Estimated by a model fitted to DFT

We ran ML-estimated HSE on beryllium at the silicon position complexed with tungsten at the carbon position in 3C-carborundum [F-43m] and found that its E_b for neutral defects (positive if bound) is 5.93 eV. When Nb on Hf's site next to interstitial Be in monoclinic HfO2 [P21/c] is calculated with ML-HSE, the E_b for Nb(Hf)^{-1} + Be(i)^{-2} -> (Nb(Hf)–Be(i))^{-3} (positive if bound) is 0.14 eV. When copper at the gallium position complexed with a potassium interstitial in β-gallium sesquioxide is calculated with ML-predicted HSE, the E_b for Cu(Ga)^{+1} + K(i)^{+1} -> (Cu(Ga)–K(i))^{+2} (positive if bound) is 0.09 eV. We ran ML-estimated HSE on a chromium interstitial complexed with a fluorine interstitial in alpha-quartz silicon(IV) oxide and found that its E_b for Cr(i)^{+2} + F(i)^{-1} -> (Cr(i)–F(i))^{+1} (positive if bound) is 3.08 eV. When Fe migration by the interstitial mechanism in Al2O3 [C2/m] (θ-phase, charge 0) is calculated with ML-estimated HSE, the migration barrier is 0.18 eV. We ran ML-HSE on nitrogen on a lattice site complexed with tellurium on a lattice site in diamond-cubic germanium and found that its E_b for N(Ge)^{-1} + Te(Ge)^{+2} -> (N(Ge)–Te(Ge))^{+1} (positive if bound) is 1.77 eV. We ran estimated HSE on Be on La's site next to C on La's site in hexagonal La2O3 [P-3m1] and found that its E_b for neutral defects (positive if bound) is 4.42 eV. We ran ML-estimated HSE on magnesium at the gallium position complexed with titanium at the gallium position in cubic gallium monoarsenide and found that its E_b for Mg(Ga)^{-1} + Ti(Ga)^{0} -> (Mg(Ga)–Ti(Ga))^{-1} (positive if bound) is 0.04 eV.